Estimated by a model fitted to DFT

monoclinic HfO2 [P21/c], complex of the Lu_Hf substitutional defect and Al substituting for Hf at nearest-neighbour separation by ML-HSE06 => complex binding energy for total charge 0 1.52 eV